Estimates for ideal, clean interfaces

Calculations on Ni(110) on PtAl(100) with surrogate r2SCAN+rVV10 yield a work of separation (WoS) of 3.56 J m⁻².